amorphous Nb$_{0.68}$La$_{0.16}$Bi$_{0.1}$Si$_{0.06}$O$_{2.21}$ / ML-r2SCAN (remark: a learned potential made the glass) / static dielectric constant 23
tetragonal AlIn$_{30}$NiO$_{32}$ (P4/mmm) / ML-r2SCAN+U / mean electron mass 0.27 m_e
monoclinic Ba$_2$PbPd (P2$_1$/m) / ML-r2SCAN / shear modulus 11 GPa
amorphous S$_{0.6}$Te$_{0.34}$W$_{0.06}$ / ML-r2SCAN+rVV10 (remark: a learned potential made the glass) / formation energy 0.1 eV/atom
crystalline Hf$_3$Al/a-HfO$_2$ interface, with 4.5 interfacial O atoms per nm² / ML-r2SCAN (remark: a learned potential made the glass; this method failed a lab check) / effective work function 3.6 eV
amorphous Y$_{0.91}$Ta$_{0.09}$O$_{1.59}$ / ML-r2SCAN (remark: a learned potential made the glass) / static dielectric constant 19
Dy3SiSe4 (P21212), at 300 K / ML-r2SCAN+rVV10 / isotopically pure lattice thermal conductivity 2.0 W/(m K)
rhombohedral IRa$_2$Sb (R-3m) / ML-r2SCAN and r2SCAN+rVV10 / static permittivity 12
La2YGa2 (I4/mmm), (001) surface / ML-r2SCAN / work function 2.6 eV
orthorhombic Ba$_3$In$_2$Si$_2$ (Immm) / ML-r2SCAN / shear modulus 22 GPa
SiC (10−10) (4H structure) covered by Co (0001) / ML-r2SCAN+rVV10 with HSE06 band edges / electron barrier 1.6 eV
Tl(0001) on SrMoO4(001) (scheelite structure) / ML-r2SCAN+rVV10 (remark: this method failed a lab check) / work of separation 0.4 J/m²
orthorhombic Fe$_2$MoPd$_2$Rh (051) surface (Immm) / ML-PBEsol / surface energy 2.4 J/m2
monoclinic AgHgPS$_4$ (Pc), S$_{Ag}$ / ML-HSE06 (remark: further charges may be stable) / transition level above valence band (0/-1) 1.0 eV
interface of Al$_{0.5}$In$_{0.5}$As with In$_{0.0625}$Al$_{0.5}$Ga$_{0.4375}$Sb grown on InP(001) / ML-HSE06 + spin-orbit coupling (remark: this method failed a lab check) / hole barrier from the first layer into the second -1.0 eV
amorphous Ta$_{0.63}$Zr$_{0.37}$O$_{2.31}$ / ML-r2SCAN (remark: a learned potential made the glass) / static dielectric constant 20